Machine-learning estimates, not calculations

Task: estimate the ML-predicted r²SCAN+rVV10 result for a Nb₂Se (001) [C2/m]/YbSi₂ (11-21) [P6/mmm] junction.
Answer: ideal work of separation (W_sep) 1.16 J/m²

Q: What does ML-predicted r²SCAN+rVV10 give for an Al (110) [Fm-3m]/Fe₃Al (100) [Fm-3m] junction?
A: The ideal work of separation (W_sep) is 3.82 J/m².

Task: estimate the ML-predicted r²SCAN+rVV10 result for a NbC (100) [Fm-3m]/PtIn₂ (111) [Fm-3m] junction.
Answer: ideal work of separation (W_sep) 1.39 J/m²

Task: estimate the ML-predicted r²SCAN+rVV10 result for an YPt₃ (111) [Pm-3m]/CaCO₃ (10-11) [R-3c] junction (remark: this method failed a lab check: work of separation).
Answer: ideal work of separation (W_sep) 0.9 J/m²